Output of a DFT surrogate (not first-principles results).

Calculations on CsLi2TlPbO4 (Ima2) with ML-r2SCAN+rVV10 yield a B_0 of 42 GPa.
Calculations on the junction between AlAs0.5P0.5 and ZnS, pseudomorphic on GaAs(001) with ML-HSE06 + spin-orbit coupling (remark: this method failed a lab check) yield a conduction-band edge of the second layer above that of the first layer of 0.1 eV.
Calculations on the junction between In0.1875Al0.8125As and In0.5625Al0.4375As0.9375P0.0625, pseudomorphic on GaAs(001) with ML-HSE06 + spin-orbit coupling (remark: this method failed a lab check) yield a valence-band edge of the first layer above that of the second layer of -0.3 eV.
With an ML model of a learned potential, we obtain for amorphous Ge0.39S0.33As0.16Ga0.12 a ρ of 4.1 g cm⁻³.
With ML-r2SCAN meta-GGA, we obtain for the (11-20) Zn2As4H2W8N surface (R3, no. 146) a work function Φ of 4.6 eV.
Calculations on Al on Zn's site in ZnMo2O7 (P21) (in the growth that favours it most) with ML-r2SCAN with HSE06 band edges (remark: further charges may be stable) yield a formation energy with the Fermi level at midgap of 0.0 eV.
Calculations on H(i) in In6TeO12 (R-3, no. 148) (under the most favorable growth conditions for the defect) with ML-r2SCAN with HSE06 band edges (remark: further charges may be stable) yield a formation energy with the Fermi level at midgap of -0.4 eV.
Calculations on BaGe2F6 (P21212, no. 18) with ML-r2SCAN and r2SCAN+rVV10 yield an electronic contribution to the dielectric constant of 2.6.
Calculations on an isolated Ag solute atom in ruthenium metal (P63/mmc, no. 194) with ML-r2SCAN meta-GGA yield a solution energy referenced to the solute's elemental chemical potential of 2.0 eV.
With ML-r2SCAN and HSE06, we obtain for Ba2HgMoO6 (I4/m, no. 87) an electronic contribution to the dielectric constant of 5.1.
Calculations on double perovskite Sr2LuNbO6 with ML-r2SCAN meta-GGA (remark: without LO-TO splitting) yield an ω_max(Γ) of 796 cm^-1.
With ML-r2SCAN meta-GGA, we obtain for amorphous Al0.66Sn0.25Ge0.09O1.67 (remark: a learned potential made the glass) an ε(0) of 10.